Surrogate-model predictions

## Pm-3m MgAg(110)/Pnma Sr2Ge(100) stack
ML-estimated r²SCAN+rVV10 results
remark: this method failed a lab check: work of separation
work of separation (WoS): 0.97 J/m^2

## Im-3m Ir3Ge7(110) on P-6m2 NbN(10-10)
ML-estimated r²SCAN+rVV10 results
work of separation (WoS): 1.61 J/m^2

## RuAl(110) on BaO(001) (rock salt structure)
ML-estimated r²SCAN+rVV10 results
remark: this method failed a lab check: a work of adhesion's change between two substrates
interfacial cleavage energy: 0.92 J/m^2

## Pm-3m LuMg(110) on I4/mmm Ba2ZnN2(110)
ML-estimated r²SCAN+rVV10 results
remark: this method failed a lab check: work of separation
work of separation (WoS): 2.14 J/m^2

## Fd-3m Y2Ti2O7(100)/Fd-3m ZnAl2S4(100) stack
ML-estimated r²SCAN+rVV10 results
work of separation (WoS): 1.49 J/m^2

## baddeleyite-structured ZrO2(001) covered by Ti(0001)
ML-estimated r²SCAN+rVV10 results
remark: this method failed a lab check: a work of adhesion's change between two substrates
interfacial cleavage energy: 3.09 J/m^2

## WO2(100) covered by Be(0001)
ML-estimated r²SCAN+rVV10 results
remark: this method has passed no lab check, and failed one on pairs that react
interfacial cleavage energy: 1.65 J/m^2

## P6_3/mcm Zr5Al3C(0001)/P-3m1 Ag2BaS2(0001) stack
ML-estimated r²SCAN+rVV10 results
remark: this method failed a lab check: work of separation
work of separation (WoS): 2.1 J/m^2

## Fm-3m AcH2(110)/Pm-3m LiTl(110) stack
ML-estimated r²SCAN+rVV10 results
work of separation (WoS): 1.04 J/m^2

## Pm-3n Mo3Ge(100)/Fd-3m Ge(111) stack
ML-estimated r²SCAN+rVV10 results
remark: this method failed a lab check: work of separation
work of separation (WoS): 3.1 J/m^2

## Fm-3m Au(100)/I-43m Li3NbO4(110) stack
ML-estimated r²SCAN+rVV10 results
remark: this method failed a lab check: work of separation
work of separation (WoS): 0.61 J/m^2

## Si-ended Mo5Si3(110) covered by TiAl(101)
ML-estimated r²SCAN+rVV10 results
remark: this method has passed no lab check, and failed one on pairs that react
interfacial cleavage energy: 3.41 J/m^2